Estimated by a model fitted to DFT

| crystal | functional | remark | result |
|---|---|---|---|
| R-3m Bi(01-12) on P42/mnm MgSb2O6(001) | surrogate r2SCAN+rVV10 | this method failed a lab check: work of separation | work of separation (WoS) 1.66 J/m2 |
| V(110) on CaO(110) (rock salt structure) | surrogate r2SCAN+rVV10 | this method failed a lab check: a work of adhesion's change between two substrates | interfacial cleavage energy 2.31 J/m2 |